Surrogate-model predictions

CsCl-type HoHg(111) grown on cubic TbNiSb(100)
functional: ML-estimated r2SCAN+rVV10
remark: this method failed a lab check: work of separation
work of separation: 2.42 J/m²

1T-PdTe₂(0001) grown on cubic AlAs(111)A
functional: ML-estimated r2SCAN+rVV10
remark: this method failed a lab check: work of separation
work of separation: 0.72 J/m²

orthorhombic Zr₃AlN(001) grown on cubic Pd₃Sn(110)
functional: ML-estimated r2SCAN+rVV10
work of separation: 3.87 J/m²

rhombohedral HgIn(011̄2) grown on tetragonal TiGa₃(112)
functional: ML-estimated r2SCAN+rVV10
work of separation: 1.44 J/m²

γ′-Cu₃Al(100) grown on cubic V₃Si(110)
functional: ML-estimated r2SCAN+rVV10
work of separation: 3.86 J/m²

hexagonal AuSn(101̄1) grown on hexagonal Co(101̄0)
functional: ML-estimated r2SCAN+rVV10
work of separation: 2.81 J/m²

P3121 Se(10-10) on Immm CsO(011)
functional: ML-estimated r2SCAN+rVV10
work of separation: 0.4 J/m²

cubic Fe(111) grown on hexagonal Zr(0001)
functional: ML-estimated r2SCAN+rVV10
work of separation: 4.5 J/m²